Estimates for ideal, clean interfaces

Crystal & Theory & Remark & Result \\
\hline
tetragonal MoB(001) on cubic CuBr(110) & ML-predicted r²SCAN+rVV10 & this method failed a lab check: work of separation & separation work 1.44 J/m^2 \\
α-Ta(100) on rhombohedral CaCN₂(11-20) & ML-predicted r²SCAN+rVV10 & this method failed a lab check: work of separation & separation work 1.51 J/m^2 \\
cubic Co₂MnSi(111) on cubic CuI(110) & ML-predicted r²SCAN+rVV10 & this method failed a lab check: work of separation & separation work 1.59 J/m^2 \\
fcc Cu(100) on orthorhombic Sr₂Ge(001) & ML-predicted r²SCAN+rVV10 & this method failed a lab check: work of separation & separation work 1.64 J/m^2 \\
hexagonal Ho(0001) on B2 HoHg(111) & ML-predicted r²SCAN+rVV10 & - & separation work 2.53 J/m^2 \\
orthorhombic Ag₃Sn(100) on cubic YZn(110) & ML-predicted r²SCAN+rVV10 & - & separation work 2.11 J/m^2 \\
rhombohedral RbLuSe₂(10-14) on hexagonal SrIn₂P₂(10-10) & ML-predicted r²SCAN+rVV10 & - & separation work 0.52 J/m^2 \\
tetragonal CuAu(001) on face-centered cubic Ni(110) & ML-predicted r²SCAN+rVV10 & - & separation work 3.93 J/m^2 \\
Hf(0001) on LaGaO3(010) (orthorhombic perovskite structure) & ML-predicted r²SCAN+rVV10 & this method failed a lab check: a work of adhesion's change between two substrates & ideal work of separation (W_sep) 4.02 J/m^2 \\
rhombohedral RbNdO₂(0001) on rhombohedral Sb₂Te₃(0001) & ML-predicted r²SCAN+rVV10 & - & separation work 0.37 J/m^2 \\
monoclinic Cu₆Sn₅(001) on tetragonal Hf₃Si₂(100) & ML-predicted r²SCAN+rVV10 & - & separation work 3.39 J/m^2 \\
orthorhombic Hf₃AlN(001) on cubic LaPt₂(110) & ML-predicted r²SCAN+rVV10 & - & separation work 3.37 J/m^2 \\
R-3m PdCoO2(01-15) on P63/mmc V2AlC(0001) & ML-predicted r²SCAN+rVV10 & - & separation work 4.72 J/m^2 \\
hexagonal NbN(10-11) on chalcopyrite CaGeN₂(110) & ML-predicted r²SCAN+rVV10 & this method failed a lab check: work of separation & separation work 3.23 J/m^2 \\
film of K(110) on TaC(001) & ML-predicted r²SCAN+rVV10 & this method has passed no lab check, and failed one on pairs that react & ideal work of separation (W_sep) 0.78 J/m^2 \\
P63/mmc Ti2AlC(0001) on R-3 CaSnO3(0001) & ML-predicted r²SCAN+rVV10 & this method failed a lab check: work of separation & separation work 4.15 J/m^2 \\